Properties predicted by machine learning for known or invented materials (not first-principles results).

ML-r2SCAN predicts that Al2Mg4La (Cmmm, orthorhombic) has an interband ε2 (0.5 eV) of 49. ML-r2SCAN predicts that CsSb2F7 (P1, triclinic) has a predicted least direct gap of 4.99 eV. ML-HSE06 predicts that CoNaGeO4 (P2_1/m, monoclinic) has a predicted least direct gap of 4.32 eV. ML-r²SCAN+rVV10 gives Au2SrGeP4 (I4mm, tetragonal) a Poisson ratio of 0.336. ML-r2SCAN gives GaCu2Co4Zr(001) (P4/mmm, tetragonal) a tensile surface stress averaged over directions of 1.61 N/m. ML-r2SCAN predicts that Ta3Ge2 (P4/mbm, tetragonal) has a net moment of 0.000 μB per atom. ML-r²SCAN+U predicts that TaRhO4 (C2/c, monoclinic) has a highest phonon frequency of 828 cm-1. ML-r2SCAN gives Y2Al2SrO7 (R32, rhombohedral) an elastic constant (C33) of 200 GPa. ML-r²SCAN+rVV10 gives SnZnAg2S2Se2 (Fmm2, orthorhombic) an elastic constant (C66) of 9.6 GPa. ML-r2SCAN predicts that CaF3 (Pmmn, orthorhombic) has a highest longitudinal phonon frequency at gamma of 525 cm-1. ML-HSE06 gives CaMnNBr (Pmmn) a predicted least direct gap of 2.64 eV. ML-r2SCAN gives CaMg6Ga (Amm2) a cohesive energy with spin-orbit coupling of 1.97 eV/atom. ML-r2SCAN gives Mg5Pt2Ga5 (C2/m) a lowest plasma frequency of 4.62 eV. ML-r²SCAN+rVV10 predicts that Sn5CaTe6 (P4/nbm, tetragonal) has a vibrational free energy (298 K) of -76 meV/atom. ML-r2SCAN predicts that RuCoV6Tl (P4mm, tetragonal) has a Debye temperature of 363 K. ML-r²SCAN+rVV10 predicts that trigonal BiPO4(10-10)/orthorhombic HfGeTe4(010) has an interface dipole of 0.62 eV. ML-r²SCAN+rVV10 predicts that TlKHAsO3 (C2, monoclinic) has an isochoric specific heat at 298 K of 0.350 J/(g K). ML-r2SCAN predicts that Ru3CoY2Si4 (P-4m2, tetragonal) has a mean interband ε2 from 800 to 2500 nm of 25.0. ML-r2SCAN gives ScCr2Co (P4/mmm, tetragonal) a volume of 14.8 Å³ per atom. ML-r²SCAN and r²SCAN+rVV10 predicts that Mg4Sb2O (I4/mmm) has an electronic polarisability of 23.2 Å³ per formula unit. ML-r2SCAN predicts that SrCsCl3 (Pm-3m, cubic) has a birefringence of 0.000. ML-r2SCAN predicts that Ga2Li2GeTeSe3S (P-1, triclinic) has a vibrational free energy (600 K) of -157 meV/atom. ML-HSE06 gives Cs2RbTmTiTe7Au3 (P3) (remark: 4f levels left out) a predicted least direct gap with spin-orbit coupling of 1.22 eV. ML-r2SCAN predicts that Ir5NiTa6 (Immm, orthorhombic) has a states at the Fermi level of 0.685 per eV per atom. ML-r2SCAN gives Zr2Zn2Be (P4/mbm) a daylight through a 10 nm film of 25.4 %. ML-r²SCAN shifted to the HSE06 gap predicts that K2ZnNp3O12 (P21) has a direct absorption at 589 nm of 0.0 per μm. ML-r2SCAN predicts that Y2GeO (I4_1/amd, tetragonal) has a states at Fermi level of 0.116 per eV per atom. ML-r2SCAN predicts that Sr3Sc2MoO9 (P-3m1) (at 300 K) has an isochoric heat capacity of 2.52 MJ/(m³ K). ML-r2SCAN predicts that SnCuNi (F-43m, cubic) has an interband ε2 (0.75 eV) of 13.0. ML-r²SCAN + spin-orbit coupling predicts that Ca2PdV2O8 (C2/m) has a conduction spin splitting coefficient α of 0.0000 eV Å. ML-r2SCAN gives Ga4CuMg3 (P4/mmm) a hydrostatic bulk modulus of 62 GPa. ML-r2SCAN gives AuIr2Hf (P4/mmm, tetragonal) a lowest plasma frequency of 3.93 eV.